melt-quenched amorphous S-Ge-Sn-Te (28 at.% Ge, 20 at.% Sn and 18 at.% Te, balance S) by ML-r2SCAN (remark: a learned potential made the glass) → ε_s 28.4
O2YB18 (space group No. 182) by ML-r2SCAN → bulk modulus K 220 GPa
ErPd2Ge2 (space group No. 129), neutral erbium vacancy, erbium-rich environment by ML-r2SCAN → formation enthalpy 3.97 eV
ZrCaHfO5 (space group No. 55) by ML-TASK → estimated energy band gap 5.24 eV
LiSiB (space group No. 216) by ML-GW (G₀W₀@r2SCAN) → estimated energy band gap 0.93 eV
Sr4Ca2Al6Ge6Te3 (space group No. 2) by ML-r2SCAN → formation energy -0.81 eV per atom
melt-quenched amorphous Se-As-Si (28 at.% As and 13 at.% Si, balance Se) by ML-r2SCAN+rVV10 (remark: a learned potential made the glass) → density 3.93 g/cm^3
ZnTe (zinc telluride) (space group No. 186), cobalt incorporated on the zinc sublattice by ML-r2SCAN+rVV10 with HSE06 band edges (remark: further charges may be stable) → (0/−) acceptor level above the valence band 1.41 eV